Rough figures, taken from calculations and perturbed at random

1. o-hafnium oxide (space group Pca21), magnesium on the hafnium site next to magnesium on the hafnium site: approximate HSE06 (remark: Mg_Hf–Mg_Hf(-4) may not be converged) E_bind ((Mg_Hf-Mg_Hf)′′′′ formed from Mg_Hf′′ + Mg_Hf′′, positive means attraction) -0.39 eV
2. monoclinic HZO (HfZrO4) (space group Pc), gallium on the hafnium site next to nitrogen on the oxygen site, alloy in an ordered configuration: approximate HSE06 (remark: Ga_Hf–N_O(+4) has rearranged away from the named sites) transition level ε(4+/3+) measured from the VBM 1.02 eV
3. zinc-blende SiGe (space group F-43m), Ga on Si's site next to P on Ge's site, an ordered alloy: approximate HSE06 E_bind (Fermi level in the middle of the gap, positive means attraction) 0.42 eV
4. Al2O3 (space group R-3c), Zr migration by the vacancy mechanism, corundum, on Al's site, paired with a vacancy of Al, charge -2: approximate HSE06 3D migration barrier 2.57 eV